# Predictions of a model fitted to DFT for real and hypothetical materials (not first-principles results)

Pd5Ca2B4 (space group Fmmm, #69), B_Pd + Pd_B antisite pair, charge: 0; ML-DFT-r2SCAN; ΔE for site exchange of a nearby atom pair: 1.93 eV
β-Al0.75In0.5Ga0.75O3/β-Al1.25Ga0.75O3 heterojunction, (001) orientation, at the in-plane lattice constant of β-Al0.5Ga1.5O3; an ML model of a dielectric-dependent hybrid with spin–orbit coupling (remark: this method failed a lab check); conduction band lineup (β-Al1.25Ga0.75O3 measured from β-Al0.75In0.5Ga0.75O3): 1.13 eV
solid solution of phosphorus in molybdenum at a temperature of 500 K; ML-DFT-r2SCAN; free energy of solute segregation to grain boundaries: -1.83 eV
Pd (110)/InSb (100) stack; ML-r2SCAN+rVV10 (remark: this method failed a lab check); separation work: 3.21 J/m2
(131) Sn5Se6 surface (space group C2/m, #12); ML-r2SCAN+rVV10; E_vac − EF: 4.67 eV
a-Ge0.1Sb0.06Te0.13Se0.71; ML-r2SCAN+rVV10 (remark: a learned potential made the glass); elastic modulus: 14.8 GPa
Cu3Au (111)/1L-h-BN contact; ML-r2SCAN+rVV10; unrelaxed W_sep: 0.41 J/m2
CdTl2Si6Se5 (space group I-42m, #121); ML-DFT-HSE06; predicted band gap Eg: 1.25 eV